These calculated values have been blurred a little, so none is exact

zinc-blende ZnTe, Cl occupying one Te site with the N-on-Te substitution as its nearest neighbour by approximate HSE06 (remark: the host may rearrange around Cl_Te–N_Te(-2); the host may rearrange around Cl_Te(-1)) → fixed-charge binding energy (q = -2) -0.23 eV
wurtzite GaN [P63mc], Fe on Ga's site next to a vacancy of N by approximate HSE06 → +1/0 charge-state transition energy above the VBM 1.33 eV
rutile GeO2, Ge-site Sn with an adjacent Ge vacancy in charge state -4 by approximate r2SCAN → migration barrier (along [0 0 1]) 3.19 eV
zinc-blende GaSb [F-43m], silicon in place of one antimony atom beside a Be_Ga substitution by approximate HSE06 → binding energy (Fermi level at the valence band's top) -0.35 eV